Estimates, from a fitted model

Columns: ML-estimated Debye temperature Θ_D [K]; ML-estimated mean atomic volume [Å³]; ML-estimated formation enthalpy [eV/at.]; ML-estimated melting point [K]; ML-estimated modulus of compression [gigapascals]
Fe₁.₁₆₈Mg₁.₇₅₂Ge₁.₀₂Te₂ = 230 22 -0.50 1207 42
Hf1 Pt2 = 240 16.8 -1.07 2415 210
I1 O1 Sb1 = 160 25 -0.93 747 26
CaGa3Ir (I4mm) = 270 18.5 -0.60 1294 90
Ca3 Cl3 O1 = 340 22 -2.86 1338 47
Ce1 Nd3 W3 Zr3 = 180 25 -0.03 1456 68
Sr2MoI3O11 = 260 15.7 -1.61 1091 46
Cu1 Sb1 = 240 19.6 -0.03 805 71
Cu1 Ni2 Se2 = 260 15.6 -0.30 1119 90
CuS3Sr2 = 300 23 -1.70 1500 59
Gd1 O2 Tb2 = 290 18.7 -2.55 2158 90
Sr3NbN3 = 340 19.6 -1.09 1678 76
O9 Sr3 Ta2 Zn1 = 360 12.9 -3.14 2079 150
In2O = 220 19.7 -0.89 855 45
F1 Mo6 Te6 = 170 24 -0.42 1215 37
C6Cl3H2O7Tl = 200 14.7 -0.72 439 12
Nb0.8Mn2.2 (P63/mmc) = 420 13.4 -0.13 1658 150
Mg2 Nd3 Rh3 Se17 Zn6 = 240 22 -1.07 1427 64
Ga4 Hf1 Ta2 = 350 16.6 -0.40 1809 150
Mn1 Pt1 Sb3 = 210 23 -0.36 1090 80
Bi1 K1 Mo1 O6 = 270 15.9 -1.64 1134 49
Cr1 S5 Ta1 = 270 19.2 -0.90 1264 39
Ba₀.₁₂K₀.₈₈SbO₃ = 410 15.3 -1.95 1573 90
Na₀.₁₅Li₀.₈₅F = 640 9.0 -3.17 1019 62
Lu₀.₈₇Sc₀.₁₃MnSi = 350 17.5 -0.63 1738 110
Ba1 Li2 S2 Se2 Sn1 = 240 25 -1.38 1218 34
CaCr4Sb3 = 260 20 -0.27 1418 65
Mo2 Ta3 = 300 17.0 -0.16 2815 220
Co2 Ga1 (Fd-3m, No. 227) = 390 11.8 -0.19 1326 170
Pb1 Pd2 Zr1 = 180 18.1 -0.68 1624 130
Mg₀.₂₅In₀.₇₅Pd₁.₂₅Sb (F-43m, No. 216) = 210 20 -0.51 1080 90
CoP₀.₆As₂.₄ = 440 16.6 -0.29 1299 130